# Surrogate-model predictions (not first-principles results)

formula & symmetry & case & functional & remark & result \\
\hline
YMg$_2$Cr$_3$O$_8$ & R-3m, rhombohedral & - & ML-r2SCAN and HSE06 & - & high-frequency dielectric constant 3.83 \\
Cs$_2$ErGaBr$_6$ & P2$_1$/c, monoclinic & - & ML-r2SCAN & - & bulk modulus B 15.9 GPa \\
K$_2$YAcSe$_4$ & P2/m, monoclinic & - & ML-HSE06 & - & estimated E$_g$ 2.93 eV \\
K$_{0.5}$Ag$_{0.5}$Ta$_{0.75}$Nb$_{0.25}$O$_3$/LaAlO$_3$ interface grown on NaTa$_{0.75}$Sb$_{0.25}$O$_3$(001) & - & - & an ML model of a dielectric-dependent hybrid + spin-orbit coupling & this method failed a lab check & band offset VBM(K$_{0.5}$Ag$_{0.5}$Ta$_{0.75}$Nb$_{0.25}$O$_3$) − VBM(LaAlO$_3$) 0.42 eV \\
NaSr2Nb3O10 & P21/m & - & ML-r2SCAN & - & ΔH$_f$ -3.05 eV per atom \\
WS2 & P63/mmc & N on S's site & ML-HSE06 & further charges may be stable & ε(0/1-) − E$_v$ 0.15 eV \\
Ba$_2$NiF$_6$ & P-3m1, trigonal & - & ML-HSE06 & - & high-frequency dielectric constant 2.54 \\
ordered Li$_{0.8}$Na$_{0.2}$F & I-4, tetragonal & - & ML-r2SCAN+rVV10 & - & G 18.7 GPa \\
Fm-3m SrF$_2$(111) on top of I4/mmm Ba$_4$As$_2$O(001) & - & - & ML-r2SCAN+rVV10 with HSE06 band edges & - & band offset VBM(SrF$_2$) − VBM(Ba$_4$As$_2$O) -6.18 eV \\
amorphous C35H65 at 2.308 g/cm³ & - & - & ML-r2SCAN+rVV10 & a learned potential made the glass & Young modulus 282 GPa \\
ScPSe$_3$S & P-1, triclinic & substitutional N impurity at the Se site (N$_\text{Se}$) & ML-r2SCAN+rVV10 with HSE06 band edges & further charges may be stable & ε(0/1-) − E$_v$ 0.61 eV \\
Ca$_2$NiSn$_6$ & Fm-3m, cubic & - & ML-r2SCAN & - & ΔH$_f$ -0.30 eV per atom \\